Rough figures, taken from calculations and perturbed at random.

The approximate r²SCAN data give the change in the band offsets of GaAs relative to Ge for S_Ge at the GaAs/Ge(001) heterointerface (sheet concentration of 0.78×10¹⁴ atoms/cm²) as 0.2 eV.
Approximate HSE06 puts the shift of the VBO and CBO (AlAs − GaAs) for Fe in place of Al or Ga at the interface of AlAs on GaAs(001) (1.56×10¹⁴ per cm²) at 0.04 eV.
Approximate HSE06 predicts the shift of the VBO and CBO (Al₀.₂₅Ga₀.₇₅As − GaAs) for B substituting for Al or Ga at the Al₀.₂₅Ga₀.₇₅As/GaAs(001) interface (sheet concentration of 1.56×10¹⁴ atoms/cm²) to be about 0.0 eV.
We consider substitutional Sn on Ge or Si sites at the Si₀.₇₅Ge₀.₂₅/Si(110) interface (sheet concentration of 1.19×10¹⁴ atoms/cm²) (remark: the alloy is an ordered stand-in), for which the approximate HSE06 change in the band offsets of Si₀.₇₅Ge₀.₂₅ relative to Si is 0.0 eV.
Q: What is the approximate r²SCAN shift of the VBO and CBO (In₀.₅Ga₀.₅P − GaAs) for B substituting for Ga or In at the In₀.₅Ga₀.₅P/GaAs(001) interface (sheet concentration of 0.78×10¹⁴ atoms/cm²)? A: about 0.01 eV.
For the shift of the VBO and CBO (Al₀.₅Ga₀.₅As − GaAs) of the Al₀.₅Ga₀.₅As/GaAs(001) heterojunction with an interfacial P_As defect (sheet concentration of 1.56×10¹⁴ atoms/cm²), approximate HSE06 yields -0.02 eV.
The shift of the VBO and CBO (Al₀.₂₅Ga₀.₇₅N − GaN) obtained with approximate r²SCAN for Sc substituting for Al or Ga at the Al₀.₂₅Ga₀.₇₅N/GaN(0001) interface (sheet concentration of 0.95×10¹⁴ atoms/cm²) is about 0.03 eV.
With exchange and correlation described by approximate r²SCAN, the shift of the VBO and CBO (In₀.₂₅Ga₀.₇₅As − GaAs) for Al in place of Ga or In at the interface of In0.25Ga0.75As on GaAs(001) (0.78×10¹⁴ per cm²) is 0.00 eV.
Approximate r²SCAN change in the band-edge discontinuities (Ge side minus Si side) for the Ge/Si(110) heterojunction with Pb on an interfacial Ge or Si site (sheet concentration of 0.8×10¹⁴ atoms/cm²): 0.0 eV.
Next is the In₀.₂₅Ga₀.₇₅As/GaAs(001) heterojunction with an interfacial P_As defect (sheet concentration of 1.56×10¹⁴ atoms/cm²), where approximate HSE06 puts the shift of the VBO and CBO (In₀.₂₅Ga₀.₇₅As − GaAs) at 0.01 eV.
For reference, the approximate HSE06 change in the band offsets of GaAs relative to Ge for Sn_Ge at the GaAs/Ge(110) heterointerface (sheet concentration of 1.46×10¹⁴ atoms/cm²) is 0.01 eV.
Based on approximate r²SCAN, the shift of the VBO and CBO (In₀.₅Al₀.₅As − In₀.₅Ga₀.₅As) for B replacing Al, Ga or In at the interface of In₀.₅Al₀.₅As grown on (001) In₀.₅Ga₀.₅As (sheet concentration of 1.44×10¹⁴ atoms/cm²) is estimated at about -0.01 eV.
For reference, the approximate r²SCAN shift in band alignment of germanium with respect to Si₀.₂₅Ge₀.₇₅ for C_Ge or C_Si at the Ge/Si₀.₂₅Ge₀.₇₅(001) heterointerface (sheet concentration of 1.59×10¹⁴ atoms/cm²) (remark: the alloy is an ordered stand-in) is -0.02 eV.
Applied to H as an interstitial at the interface of In0.5Ga0.5P on GaAs(001) (1.56×10¹⁴ per cm²), approximate r²SCAN gives the shift of the VBO and CBO (In₀.₅Ga₀.₅P − GaAs) as 0.03 eV.
With the approximate r²SCAN functional, the shift of the VBO and CBO (In₀.₅Al₀.₅P − In₀.₅Ga₀.₅P) for O in place of P at the interface of In0.5Al0.5P on In0.5Ga0.5P(001) (1.55×10¹⁴ per cm²) works out to 0.00 eV.
